# Learned estimates of DFT results for possibly hypothetical materials (not calculations)

Hf4MgO9 in C2/m by ML-r2SCAN → isotopically pure average lattice thermal conductivity at 300 K (r2SCAN, BTE) 6.5 W/m·K
Co2O3H3Cl in P-3, at a temperature of 300 K by ML-r²SCAN+U → phonon thermal conductivity of the isotopically pure crystal 3.8 W/m·K
Nb3NaO8 in Ibam, temperature: 300 by ML-r2SCAN → isotopically pure average lattice thermal conductivity at 300 K (r2SCAN, BTE) 2.79 W/m·K
ordered ZnSe0.5S0.5 in Pna21 by ML-r2SCAN → isotopically pure average lattice thermal conductivity at 300 K (r2SCAN, BTE) 17.8 W/m·K
Sr3BO3P in P63/mmc, at a temperature of 300 K by ML-r2SCAN → phonon thermal conductivity of the isotopically pure crystal 3.08 W/m·K
CrMn7H3F14 in Fddd, at a temperature of 300 K by ML-r²SCAN+U → phonon thermal conductivity of the isotopically pure crystal 2.46 W/m·K
C15H10CsNO4 in P21, temperature: 300 by ML-r2SCAN → isotopically pure average lattice thermal conductivity at 300 K (r2SCAN, BTE) 0.92 W/m·K
Cu2Y2O5 in Pm, at a temperature of 300 K by ML-r²SCAN+U → phonon thermal conductivity of the isotopically pure crystal 5.6 W/m·K